Machine-learning estimates, not calculations

cubic ThO₂(111) with a cubic AgBr(111) overlayer | surrogate r2SCAN+rVV10 | work of separation 0.55 J/m²
4H-CdBr₂(0001) with a CaCu5-type ThIr₅(0001) overlayer | surrogate r2SCAN+rVV10 (remark: this method failed a lab check: work of separation) | work of separation 0.6 J/m²
rhombohedral NaRhO₂(0001) with a wurtzite-derived Mg₂PN₃(100) overlayer | surrogate r2SCAN+rVV10 | work of separation 1.01 J/m²
body-centered cubic Nb(111) with a cubic LaMg(110) overlayer | surrogate r2SCAN+rVV10 | work of separation 2.57 J/m²
tetragonal K₂PtCl₄(201) with a tetragonal Sr₃SiO₅(100) overlayer | surrogate r2SCAN+rVV10 | work of separation 0.67 J/m²
tetragonal TeO₂(110) with an orthorhombic Cu₂SnTe₃(101) overlayer | surrogate r2SCAN+rVV10 (remark: this method failed a lab check: work of separation) | work of separation 0.56 J/m²
tetragonal BaSrTi₂O₆(110) [perovskite (100)] with an orthorhombic perovskite SrNbO₃(010) overlayer | surrogate r2SCAN+rVV10 (remark: this method failed a lab check: work of separation) | work of separation 3.35 J/m²
B1 MgO(100) with a cubic LaH₂(111) overlayer | surrogate r2SCAN+rVV10 (remark: this method failed a lab check: work of separation) | work of separation 0.42 J/m²
P63/mmc Lu(0001) on Pa-3 PdSb2(111) | surrogate r2SCAN+rVV10 | work of separation 3.44 J/m²
foordite SnNb₂O₆(001) with a TiSi₂(001) [Fddd] overlayer | surrogate r2SCAN+rVV10 (remark: this method failed a lab check: work of separation) | work of separation 1.74 J/m²
cubic CsPbF₃(100) with a tetragonal TiAl(001) overlayer | surrogate r2SCAN+rVV10 (remark: this method failed a lab check: work of separation) | work of separation 1.95 J/m²
tetragonal ZrS(001) with an α-Al(111) overlayer | surrogate r2SCAN+rVV10 | work of separation 0.66 J/m²
monoclinic Ta₂Se₃(10-1) with an α-Al(100) overlayer | surrogate r2SCAN+rVV10 | work of separation 0.63 J/m²
tetragonal CaMoO₄(112) with a hexagonal CuS(0001) overlayer | surrogate r2SCAN+rVV10 (remark: this method failed a lab check: work of separation) | work of separation 0.59 J/m²
P6222 NbGe2(10-10) on I-42d CuInSe2(110) | surrogate r2SCAN+rVV10 (remark: this method failed a lab check: work of separation) | work of separation 1.38 J/m²
orthorhombic Ir₂Si(010) with a hexagonal MoC(11-20) overlayer | surrogate r2SCAN+rVV10 | work of separation 4.21 J/m²